Rough figures, taken from calculations and perturbed at random

approximate HSE06 predicts that F on O's site next to Y on Zr's site in HfZrO4 (Pc) (an ordered alloy) has a (+/0) defect level above the top of the valence band of 0.48 eV.